# Neural-network predictions for known or invented materials

ML-r²SCAN+rVV10 with HSE06 band edges gives the rock-salt LiF(100)/rhombohedral CaCO₃(0001) interface a VBM of LiF relative to CaCO₃ of -2.6 eV. ML-r²SCAN+rVV10 with HSE06 band edges gives the TiO₂(112) (I4₁/amd)/monoclinic HfS₃(001) interface a VBM of TiO₂ relative to HfS₃ of -2.0 eV. ML-r²SCAN+rVV10 with HSE06 band edges predicts that the TiSi2-type RuAl₂(101)/cubic MgAl₂O₄(111) interface has a VBM of RuAl₂ relative to MgAl₂O₄ of 4.6 eV. ML-r²SCAN+rVV10 with HSE06 band edges gives the fluorite CaF₂(111)/β-Ag₂MoO₄(110) interface a VBM of CaF₂ relative to Ag₂MoO₄ of -3.1 eV. ML-r²SCAN+rVV10 with HSE06 band edges gives the cubic NaCl(110)/trigonal CaZn₂As₂(101̄1) interface a VBM of NaCl relative to CaZn₂As₂ of -4.5 eV. ML-r²SCAN+rVV10 with HSE06 band edges gives the ε-GaSe(0001)/rhombohedral InSe(0001) interface a VBM of GaSe relative to InSe of 0.2 eV. ML-r²SCAN+rVV10 with HSE06 band edges gives the cubic NaBr(100)/cubic NaCl(100) interface a VBM of NaBr relative to NaCl of 1.0 eV. ML-r²SCAN+rVV10 with HSE06 band edges predicts that F-43m ErNiSb(110) on I-42d CuGaSe2(101), fit 2 (remark: 4f levels left out) has a VBM of ErNiSb relative to CuGaSe₂ of 0.7 eV. ML-r²SCAN+rVV10 with HSE06 band edges predicts that the cubic LaAlO₃(100)/trigonal MgO₂H₂(0001) interface has a VBM of LaAlO₃ relative to MgO₂H₂ of 1.5 eV. ML-r²SCAN+rVV10 with HSE06 band edges gives P63mc KSnAs(10-10) on P21/c La2SiO5(010) a VBM of KSnAs relative to La₂SiO₅ of 4.2 eV. ML-r²SCAN+rVV10 with HSE06 band edges predicts that the cubic K₂Se(111)/cubic CdS(100) interface, fit 2 has a VBM of K₂Se relative to CdS of 0.2 eV. ML-r²SCAN+rVV10 with HSE06 band edges gives the tetragonal BiOI(001)/hexagonal InN(0001)A interface a VBM of BiOI relative to InN of -1.0 eV.